Estimated by a model fitted to DFT

## polar orthorhombic hafnium(IV) oxide (Pca2$_{1}$, No. 29), $\mathrm{Ti_{Hf}}$-$\mathrm{Fe_{i}}$
estimated hybrid DFT (HSE06) results
binding energy (positive if they attract) (Ti_Hf(0) + Fe_i(+4) → Ti_Hf–Fe_i(+4)): 0.7 eV

## Al2O3 (R-3c), Ga migration by the interstitial mechanism, corundum, charge -1
estimated DFT (r2SCAN) results
migration barrier: 1.66 eV